| Compound | Space group | Method | Highest plasma frequency [eV] |
|---|---|---|---|
| Cu$_{16}$Fe$_{9}$In$_{4}$Pd$_{3}$ | I4/mmm, no. 139 | ML-r2SCAN | 5.1 |
| Ga$_{3}$Ge$_{2}$Ir$_{2}$ | C2/m, no. 12 | ML-r2SCAN | 5.2 |